Estimates, from a fitted model

ML-estimated band gap [eV]
BaV8O16: 0.43
NaRh0.94La0.06O2: 1.77
FeH5AsO7: 3.12
K2CuBr4: 1.70
K0.1Li0.9IrF6: 1.55
Mn0.2TePb0.8: 0.46
Cs0.5Rb1.5ZnCl4 (Pnma): 6.19
La0.8Nd1.2Ir4O11 (C2/c): 0.42
BTaSe4: 1.36
Cs2PdBr0.9Cl5.1: 1.88
Ba2.96Sr0.04CdO4: 3.35
Sr2MnOsO6: 0.57
Cd0.87Hg0.13Se: 1.20
TiTeO: 0.38
Si0.76Sn0.24: 0.84
Ba4Cu2In4Ge2Se15: 1.95
Zn3SeO2: 2.37
RbTi2BiO6: 3.26
Cu2Ba0.01Fe0.99SiSe4: 1.81
Cd3Ir2S7: 1.36
Ce8Sb1.9Bi0.1S15: 1.94
GeC: 2.58
Hf2Fe2Te2O5 (I4/mmm): 1.19
Al0.31Ga0.69P: 2.35
CaLa2Y2Fe2S10: 0.96
KAgS: 1.87
AgHg2AlSe4: 0.97
Zn0.88Cu0.12O: 2.92
HfTe0.1S1.9: 1.47
Na4MgSi2O6: 5.97
Eu2CoPdO6: 1.17
Ba6Eu2Gd3Sb3O21: 3.33